potassium dioxide (KO2) (I4/mmm, tetragonal)
functional: ML-DFT-r2SCAN
remark: without LO-TO splitting
maximum zone-center phonon frequency (no LO-TO splitting): 1171 cm^-1

TiNiCu2 (I4/mmm)
functional: ML-DFT-r2SCAN
shear modulus: 60 GPa

CoNi3La8O16 (C2/m, monoclinic), Ni_i
functional: ML-DD-RSH-CAM
remark: further charges may be stable
donor level (+1/0) above Ev: 3.13 eV

LaSBr (P21/c), (10-1) surface
functional: ML-r2SCAN+rVV10
ionization potential (IP): 6.23 eV

amorphous 68SnO2–19GeO2–13ZnO (mol%)
functional: ML-r2SCAN with HSE06's shift
remark: a learned potential made the glass; this method failed a lab check
predicted E_Tauc: 2.38 eV

Ru2NiLa2 (100) surface (Immm, orthorhombic)
functional: ML-DFT-r2SCAN
γ_surf: 1.12 J m-2

Pd3Pb on GaAs(001)
functional: ML-DFT-r2SCAN
interfacial energy σ: 0.35 J m-2

amorphous Co67Te33
functional: ML-DFT-r2SCAN
remark: a learned potential made the glass
density: 7.61 g/cm^3

magnesium fluoride (110) with a strontium (111) overlayer
functional: ML-r2SCAN+rVV10 with HSE06 band edges
Schottky barrier Φn: 1.43 eV

gallium nitride (0001) with a dimolybdenum nitride overlayer
functional: ML-DFT-r2SCAN
interfacial energy σ: 1.32 J m-2

SrGe2P2 (P4_2mc, tetragonal), S_P
functional: ML-r2SCAN with HSE06 band edges
remark: further charges may be stable
donor level (+1/0) above Ev: 1.13 eV

MgBeTe2 (Pmn21), (100) surface, from the bulk band edges
functional: ML-DFT-HSE06
ionization potential (IP): 5.80 eV

Mg8Hg3VSbSe11 (P1)
functional: ML-r2SCAN+rVV10
bulk modulus K: 45.8 GPa

YSi7Ag15Te23 (P-3m1, trigonal), temperature: 300
functional: ML-DFT-r2SCAN
isotopically pure average lattice thermal conductivity at 300 K (r2SCAN, BTE): 0.292 W/m·K

amorphous Co90Ta5Fe5
functional: ML-DFT-r2SCAN
remark: a learned potential made the glass
density: 9.53 g/cm^3

Mn2AlCo2 (Immm)
functional: ML-DFT-r2SCAN
predicted bandgap: 0.00 eV